Source of all values: a machine-learned model estimating the named method's output, not calculations or measurements. Some random noise has been added.

Note that the surrogate HSE06 hybrid DFT binding energy (neutral defects, positive = bound) for a Hf–Zr defect pair (Hf_i–Zr_i) in GaSb is 0.6 eV.
For a single Au interstitial in the interfacial region of amorphous Ga2O3/Ge (100) (remark: an idealized interface; a learned potential made the glass), surrogate r2SCAN meta-GGA gives the segregation energy (dopant energy at the best interface site minus that inside the semiconductor) as about -2.2 eV.
For the film-substrate work of separation (including relaxation, with the impurity remaining on the surface where it is more stable) for the Al (111)/B-terminated TaB2 (0001) junction incorporating Mg at a coverage of 1/3 ML (remark: not checked against measurements), the surrogate r2SCAN meta-GGA value is 1.3 J/m^2.
Here the film-substrate work of separation (including relaxation, with the impurity remaining on the surface where it is more stable) for Ba (110) in contact with MgSiN2 (100) across an interface containing H at 1.00 monolayer coverage (remark: not checked against measurements) is given by surrogate r2SCAN meta-GGA as 1.7 J/m^2.
